Estimates for ideal, clean interfaces

With estimated r2SCAN+rVV10, we obtain for Pnnm Pd2B(010) on Imma BaAg2(011) a work of separation of 2.05 J/m².
Calculations on Fm-3m TbAs (100)/C2/c CaGa4O7 (100) with estimated r2SCAN+rVV10 (remark: this method failed a lab check: work of separation) yield a work of separation of 1.51 J/m².
Calculations on Fm-3m YB12 (111)/Fd-3m YPt2 (111) with estimated r2SCAN+rVV10 yield a work of separation of 5.23 J/m².
With estimated r2SCAN+rVV10, we obtain for Cmcm LaRh (001)/Pm-3m CoGa (111) a work of separation of 3.2 J/m².
With estimated r2SCAN+rVV10, we obtain for P42/mnm RuO2 (101)/P4/nmm ZrSiS (001) a work of separation of 0.66 J/m².
Calculations on P4/mmm FePt (101)/Fm-3m K2O (110) with estimated r2SCAN+rVV10 (remark: this method failed a lab check: work of separation) yield a work of separation of 0.78 J/m².
Calculations on P-3m1 Ta2C (0001)/P-3m1 PtSe2 (0001) with estimated r2SCAN+rVV10 yield a work of separation of 2.46 J/m².
Calculations on Pm-3m HfRu (110)/I41/amd WB (001) with estimated r2SCAN+rVV10 yield a work of separation of 5.01 J/m².
With estimated r2SCAN+rVV10, we obtain for P21/m ZrTe3 (10-1)/C2/m Sb2AsS2 (20-1) (remark: this method failed a lab check: work of separation) a work of separation of 0.39 J/m².
Calculations on Pnma NiSi (011)/Pm-3m YMg (100) with estimated r2SCAN+rVV10 yield a work of separation of 3.08 J/m².
Calculations on P63/mmc PtSn (10-10)/Fm-3m NbC (100) with estimated r2SCAN+rVV10 yield a work of separation of 1.22 J/m².
With estimated r2SCAN+rVV10, we obtain for Ga(010) on Zr-ended Zr2SnC(0001) (211 MAX structure) (remark: this method has passed no lab check, and failed one on pairs that react) a work of separation of 3.56 J/m².
Calculations on R-3m RbHoSe2 (0001)/R-3m Cs2O (0001) with estimated r2SCAN+rVV10 yield a work of separation of 0.45 J/m².
With estimated r2SCAN+rVV10, we obtain for P-3m1 ZrS2 (0001)/R-3m BaTiF6 (11-20) a work of separation of 0.19 J/m².
Calculations on Zn (0001) on a TiO2 (001) (anatase structure) substrate with estimated r2SCAN+rVV10 (remark: this method failed a lab check: a work of adhesion's change between two substrates) yield a work of separation of 0.59 J/m².
With estimated r2SCAN+rVV10, we obtain for I4/mmm WSi2 (101)/P-3m1 MgO2H2 (0001) (remark: this method failed a lab check: work of separation) a work of separation of 0.46 J/m².
Calculations on R-3m Ti5Al2C3(0001) on R-3 MgTiO3(0001) with estimated r2SCAN+rVV10 (remark: this method failed a lab check: work of separation) yield a work of separation of 3.48 J/m².
Calculations on Pa-3 ZnSe2(110) on Fm-3m PbSe(110) with estimated r2SCAN+rVV10 yield a work of separation of 0.55 J/m².
With estimated r2SCAN+rVV10, we obtain for P63/mmc V2AlC(0001) on I4/mcm Ba3SiO5(110) (remark: this method failed a lab check: work of separation) a work of separation of 1.92 J/m².
With estimated r2SCAN+rVV10, we obtain for Im-3m Na(100) on Im-3m Fe(110) a work of separation of 1.4 J/m².
With estimated r2SCAN+rVV10, we obtain for C2/c Ta6S(100) on Pca21 ZrO2(100) (remark: this method failed a lab check: work of separation) a work of separation of 2.26 J/m².
With estimated r2SCAN+rVV10, we obtain for Cmc21 MoP2 (010)/I4/mcm Hf2Si (211) a work of separation of 3.05 J/m².
Calculations on Cmc21 Ag5SbS4 (010)/P21/c Ba2Bi2O5 (10-1) with estimated r2SCAN+rVV10 yield a work of separation of 0.43 J/m².
With estimated r2SCAN+rVV10, we obtain for P6/mmm ThIr5 (0001)/Pmmn RuB2 (100) a work of separation of 5.21 J/m².
Calculations on Cmcm HfGe2 (021)/P6/mmm YGa2 (11-20) with estimated r2SCAN+rVV10 yield a work of separation of 2.05 J/m².
Calculations on Re (0001) on a Li3PO4 (110) (lithiophosphate structure) substrate with estimated r2SCAN+rVV10 (remark: this method failed a lab check: a work of adhesion's change between two substrates) yield a work of separation of 0.67 J/m².
Calculations on Cmcm TaB(010) on Fd-3m Gd2Ti2O7(100) with estimated r2SCAN+rVV10 (remark: this method failed a lab check: work of separation) yield a work of separation of 2.18 J/m².
With estimated r2SCAN+rVV10, we obtain for Pnma ZrGe(110) on Fm-3m Rb2Se(110) (remark: this method failed a lab check: work of separation) a work of separation of 1.07 J/m².
With estimated r2SCAN+rVV10, we obtain for P4/mbm Nb3B2 (100)/P6/mmm AlB2 (0001) a work of separation of 4.56 J/m².
With estimated r2SCAN+rVV10, we obtain for P63/mmc Ru (10-10)/Fm-3m Pd (110) a work of separation of 4.31 J/m².
Calculations on R32 Ni3Se2(01-12) on P6222 NbSi2(10-10) with estimated r2SCAN+rVV10 yield a work of separation of 2.05 J/m².
Calculations on P63/mmc Sr (10-10)/Pnma SnSe (100) with estimated r2SCAN+rVV10 (remark: this method failed a lab check: work of separation) yield a work of separation of 0.97 J/m².